Estimates from a network trained on simulations for materials that may not exist (not calculations):

- MgSnPd2S2 (F-43m): ML-HSE06 hybrid DFT predicted band gap 0.00 eV
- CoAl on Ga2AsP(110): ML-r2SCAN meta-GGA interface energy 1.40 J/m²
- La0.5Y0.5LuO3/BaHf0.75Sn0.25O3 on La0.5Bi0.5In0.5Lu0.5O3(001): an ML model of a dielectric-dependent hybrid+SOC (remark: this method failed a lab check) hole barrier from the first layer into the second 0.83 eV
- YKP4O12 (P1, no. 1): ML-r2SCAN meta-GGA static dielectric constant 6.6
- InMnH5 (Pbam, no. 55): ML-r2SCAN+U formation energy 0.02 eV/atom
- a-HfO2/crystalline NbZrC2 interface: ML-r2SCAN meta-GGA (remark: a learned potential made the glass; this method failed a lab check) effective work function 4.05 eV
- VNb2B6 (P6/mmm, no. 191), (11-20) surface: an ML model of the study of adsorption in HSE06+D4 (starting from r2SCAN+rVV10's structures) adsorption energy of H by HSE06+D4 -0.75 eV
- a-HfO2/Al3Lu interface: ML-r2SCAN meta-GGA (remark: a learned potential made the glass) unrelaxed work of separation 2.34 J/m²
- ZnK2SiTe4 (P2_1/m, no. 11): ML-r2SCAN meta-GGA electronic permittivity by r2SCAN 5.64
- 2L-IrS2 (SG 160): ML-r2SCAN+rVV10 (remark: this method failed a lab check) work of separation 0.558 J/m²
- InBe3As3 (Pnma, no. 62), (001) surface: ML-r2SCAN meta-GGA surface energy 0.47 J/m2
- AgNbO3/LaIn0.25Ga0.75O3 interface, pseudomorphic on K0.5Ag0.5Ta0.75Sb0.25O3(001): an ML model of a dielectric-dependent hybrid+SOC (remark: this method failed a lab check) hole barrier from the first layer into the second 0.86 eV
- SnPtCa2O6 (P2_1/c, no. 14), (011) surface: ML-r2SCAN meta-GGA ionization energy 4.51 eV
- Na4ZrP2WO12 (P4_2/nmc, no. 137): ML-G0W0 with spin-orbit coupling predicted band gap 5.44 eV
- Mo2SrO5 (Pmmm, no. 47): ML-HSE06 hybrid DFT predicted band gap 0.00 eV
- Al4Si3O12 (C2/m), (100) surface: ML-r2SCAN meta-GGA surface energy 0.89 J/m2